crystal; symmetry; case; functional; remark; result
Sr2Rh4Sb3As (001) surface; P-4m2, no. 115; -; ML-DFT (r2SCAN); -; E_vac − EF 3.2 eV
BeTe(110) [F-43m] on a HfPdSn(110) [F-43m] substrate; -; -; ML-r2SCAN+rVV10; this method failed a lab check; ideal work of separation (W_sep) 1.6 J/m2
ITO glass (In:Sn = 66:34); -; -; ML-DFT (r2SCAN); a learned potential made the glass; static dielectric constant 16
Ba5Nb4O15; P-3m1; O migration by the vacancy mechanism, charge: -2, path: the easiest; ML-HSE06 on a learned potential's paths; -; diffusion barrier 1.0 eV
Cu(001) on TeO2(100) (paratellurite structure); -; -; ML-r2SCAN+rVV10; this method failed a lab check; separation work 0.7 J/m2
NiAl3SiN5; Pmna, no. 53; -; ML-DFT (r2SCAN); -; hole effective mass 2.9 m0
Sr2Sn; Fm-3m; Sr migration by the vacancy mechanism, charge: 2, path: the easiest; ML-HSE06 on a learned potential's paths; -; diffusion barrier 0.5 eV
RbSr2CuS4; Cmcm, no. 63; -; ML-hybrid DFT (HSE06); -; formation energy from the elements -1.4 eV per atom
Cd5Hg3SeS7; Ima2, no. 46; -; ML-GW (G0W0@r2SCAN); -; predicted band gap 1.3 eV
Bi(0001) on a Ta3N5(011) substrate; -; -; ML-r2SCAN+rVV10 with HSE06 band edges; -; φBn 0.0 eV
Ge-Te-In glass (41 at.% Te and 17 at.% In, balance Ge); -; -; ML-r2SCAN+rVV10; a learned potential made the glass; Young modulus 37 GPa
Sr6Mn2FeBi6; Ibam; -; ML-r2SCAN+rVV10; -; effective mass of electrons 2.5 m0
HfSi2–GaAs(110) interface; -; -; ML-DFT (r2SCAN); -; interfacial energy γ 0.7 J/m2
Ag2Sr2Se3; C2/m, no. 12; -; ML-DFT (r2SCAN); -; predicted band gap 1.2 eV
(Si0.83Te0.17)O2 glass; -; -; ML-r2SCAN+rVV10; a learned potential made the glass; energy of formation -2.6 eV per atom
MnIr(110) [P4/mmm] on a HfGeTe4(010) [Cmc21] substrate; -; -; ML-r2SCAN+rVV10; this method failed a lab check; ideal work of separation (W_sep) 1.7 J/m2
MgRu6Sb4; P-6m2, no. 187; -; ML-DFT (r2SCAN); -; formation energy from the elements 0.0 eV per atom
interface of β-Al0.75In0.5Ga0.75O3 with β-Al0.5Ga1.5O3 grown on β-In0.25Ga1.75O3(−201); -; -; an ML model of a dielectric-dependent hybrid + spin-orbit coupling; this method failed a lab check; conduction band discontinuity ΔEc (positive if higher in β-Al0.5Ga1.5O3) 0.0 eV
MgBr2(0001) [P-3m1] on a ScAlN2(100) [Pmc21] [wurtzite (11-20)] substrate; -; -; ML-r2SCAN+rVV10; this method failed a lab check; ideal work of separation (W_sep) 0.3 J/m2
interface of InAs with GaAs grown on GaAs(001); -; -; ML-HSE06 + spin-orbit coupling; this method failed a lab check; valence band discontinuity ΔEv (positive if higher in InAs) 0.4 eV
MgZn7Cd2Te10; P21, no. 4; -; ML-r2SCAN+rVV10; without LO-TO splitting; top zone-centre optical mode 255 cm⁻¹
Zr-Bi-La-O glass (cation ratio Zr:Bi:La = 77:12:11); -; -; ML-DFT (r2SCAN); a learned potential made the glass; static dielectric constant 25
ZnMn3Cr8S16 (11-20) surface; R3m, no. 160; -; ML-DFT (r2SCAN); -; ionization potential (IP) 5.6 eV
V3Al4Ge4 (010) surface; Immm, no. 71; -; ML-DFT (r2SCAN); -; E_vac − EF 4.4 eV
BaCuSeF; P4/nmm, no. 129; vacant fluorine site; ML-hybrid DFT (HSE06); further charges may be stable; (0/+) CTL above the VBM 1.7 eV
Ag2Cr2O7; P-3, no. 147; -; ML-hybrid DFT (HSE06); -; predicted band gap 2.4 eV
Zr8N5; P-4m2; -; an ML model of the bands' velocities (r2SCAN, with PBEsol's spin-orbit correction); -; unscreened plasma frequency ωp from the r²SCAN functional 2.9 eV
Rb2Nb3O5Br7; C2/c, no. 15; -; ML-r2SCAN+rVV10; -; predicted band gap 2.1 eV
Tb2SnSe4; P2/m, no. 10; -; ML-r2SCAN+rVV10; without LO-TO splitting; top zone-centre optical mode 186 cm⁻¹
I in Pt at 550 K; -; -; ML-DFT (r2SCAN); -; GB segregation free energy -1.0 eV
W7Cr; R-3m, no. 166; -; ML-DFT (r2SCAN); -; plasma frequency 5.9 eV
Nb3Pt–Cd2SeTe(110) interface; -; -; ML-DFT (r2SCAN); -; interfacial energy γ 1.0 J/m2